{"formula": "SiSnRu2N2", "sg": "Fmm2, No. 42", "case": "(1 1 0) face", "xc": "ML-r²SCAN", "work function [eV]": 4.62}
{"formula": "amorphous Mo45B42Mg13 oxynitride with 19% N", "xc": "ML-r²SCAN", "remark": "a learned potential made the glass", "static dielectric constant ε0": 10.8}
{"formula": "melt-quenched amorphous Al/Zr-doped HfO2 (14 cation % Al and 8 cation % Zr)", "xc": "ML-r²SCAN", "remark": "a learned potential made the glass", "static dielectric constant ε0": 18.3}
{"formula": "LiAuGe2I6", "sg": "Pa-3, No. 205", "case": "(1 0 0) face", "xc": "ML-r²SCAN", "ionization energy [eV]": 6.45}